Surrogate-model predictions for real and hypothetical materials

- Ir8BiCa3 (space group R3m): ML-DFT-r2SCAN intraband plasma frequency 3.0 eV
- Sn2CuRh (space group P-3m1): ML-DFT-r2SCAN intraband plasma frequency 6.8 eV
- Co2As3Te (space group Pm): ML-DFT-r2SCAN intraband plasma frequency 3.0 eV
- AlHf10GeSbC2 (space group P3m1): ML-DFT-r2SCAN intraband plasma frequency 2.3 eV